Within ML-r2SCAN+U, V4In4HCl7F4 [P63mc] (remark: without LO-TO splitting) is found to have a maximum zone-center phonon frequency (no LO-TO splitting) of 1230 1/cm.